At the ML-DFT (r2SCAN) level, the (111) surface of SnTa2O6 in Pmma shows a specific surface energy of 0.81 J/m2.
According to ML-DFT (r2SCAN), the (110) face of monoclinic Ga₂ZnSc₂ in C2/m has a specific surface energy of 1.40 J/m2.